{"compound": "Hf2NbSi6", "space_group": "P6/mmm", "method": "ML-r2SCAN", "bulk elastic modulus [GPa]": 155}
{"compound": "Be3SnH2", "space_group": "Cmcm, orthorhombic", "method": "ML-r2SCAN", "electron effective mass [mₑ]": 0.33}
{"compound": "bilayer NbPTe3", "method": "ML-r2SCAN+rVV10", "remark": "this method failed a lab check", "work of separation [J/m2]": 0.320}
{"compound": "Y2Sc2C3", "space_group": "C2/m, monoclinic", "method": "ML-PBEsol", "intrinsic resistivity at 300 K [μΩ-cm]": 88}
{"compound": "amorphous Ba51Y49 oxynitride with 43% N", "method": "ML-r2SCAN", "remark": "a learned potential made the glass", "static dielectric constant": 20.0}
{"compound": "CaAg/InP(001) Schottky junction", "method": "ML-r2SCAN with HSE06 band edges", "remark": "this method failed a lab check", "ΦBn [eV]": -0.07}
{"compound": "a-O-As-Sb-S-Ge (33 at.% As, 18 at.% Sb, 9 at.% S and 6 at.% Ge, balance O)", "method": "ML-r2SCAN+D3", "remark": "a learned potential made the glass", "energy of formation [eV per atom]": -0.55}
{"compound": "Cs5Hg2H2Cl5F6", "space_group": "P-1, triclinic", "method": "ML-r2SCAN+rVV10", "bulk elastic modulus [GPa]": 18.6}
{"compound": "Gd3ScAs4Se12", "space_group": "P3m1", "method": "ML-r2SCAN+rVV10", "remark": "without LO-TO splitting", "highest phonon wavenumber at q = 0 (without LO–TO splitting) [cm⁻¹]": 265}
{"compound": "cubic Laves phase ZrW2(111) deposited on cubic GaAs(110)", "method": "ML-r2SCAN+rVV10", "remark": "this method failed a lab check", "work of separation [J/m2]": 3.28}
{"compound": "yttrium pyrogermanate (Y2Ge2O7)", "space_group": "Fd-3m, cubic", "system": "La-for-Y substitution (LaY)", "method": "ML-r2SCAN with HSE06 band edges", "remark": "further charges may be stable", "acceptor ionization energy (0/-) [eV]": 5.24}
{"compound": "a-Se-Nb (31 at.% Nb, balance Se)", "method": "ML-r2SCAN+rVV10", "remark": "a learned potential made the glass", "formation energy E_f [eV per atom]": -0.68}
{"compound": "Bi6GeV2O16", "space_group": "C2", "method": "ML-HSE06", "estimated bandgap [eV]": 3.80}
{"compound": "YbCuAu", "space_group": "Imma, orthorhombic", "method": "ML-r2SCAN", "ΔEf [eV per atom]": -0.55}
{"compound": "YNb2O3", "space_group": "P-1", "method": "ML-r2SCAN, quasi-harmonic to first order", "r²SCAN orientation-averaged coefficient of linear thermal expansion at 300 K [ppm/K]": 5.8}
{"compound": "Ba3P3O10Cl", "space_group": "R3", "system": "O vacancy", "method": "ML-HSE06", "remark": "further charges may be stable", "(+/0) defect level above the top of the valence band [eV]": 2.55}